Note: every value here is a machine-learned estimate of the named method's result; none was calculated or measured. Some random noise has been added.

Within the estimated r2SCAN+rVV10 approximation, the relaxed work of separation (cost per unit area of detaching the film, with the impurity on the more favourable face) for Tl(0001) on molybdenum disilicide-structured MoSi₂(101) with B at an areal density of 13.8 nm^-2 between them (remark: this method has passed no lab check, and failed one on pairs that react) takes the value about 0.88 J/m2.
Next is the NbGe₂/Si(111) interface with one F atom in an interstitial position (remark: an idealized interface), where estimated DFT-r2SCAN puts the dopant segregation energy at -1.98 eV.
Note on the Bi(0001)/molybdenum disilicide-structured MoSi₂(101) boundary decorated with B at 1.50 monolayer coverage (remark: this method has passed no lab check, and failed one on pairs that react): interfacial work of separation (both surfaces relaxed, impurity retained by the one that binds it more strongly) with estimated r2SCAN+rVV10 is 0.6 J/m2.
Modelling an extra Hf atom between lattice sites at the interface of Si(110) with an overlayer of Zr₃Cu₄Si₂ (remark: an idealized interface) with estimated DFT-r2SCAN, one finds that the interface segregation energy is about -1.65 eV.
With exchange and correlation described by estimated DFT-r2SCAN, the relaxed separation work for Ga(010) deposited over 3/4 ML of S on ζ-Fe2N-structured W₂C(111) (remark: not checked against measurements) is 0.8 J/m2.
For single-layer WS₂ with the Sc-on-W substitution sitting right next to an extra Cu atom on the monolayer (remark: all defects neutral), we find the estimated DFT-HSE06 defect-pair binding energy to be 2.2 eV.
The relaxed separation work for MnP-structured NiSi(111) covered first with O at a dose of 4.4e14 cm^-2 and then with NiAl(110) (remark: this method has passed no lab check, and failed one on pairs that react), according to estimated r2SCAN+rVV10, is 2.3 J/m2.
Question: For a pair made of a missing S atom and a substitutional Be impurity at the W site ($\mathrm{v_{S}}$–$\mathrm{Be_{W}}$) in 2H-WS$_2$ (P6$_3$/mmc, No. 194), what is the binding energy E$_b$ (neutral pair from neutral constituents, positive means attraction) in estimated DFT-HSE06? Answer: about 1.26 eV.
